The ML-estimated volume per atom of C₆ErInNNa₄O₆, for what it's worth, is 12.96 Å³/atom.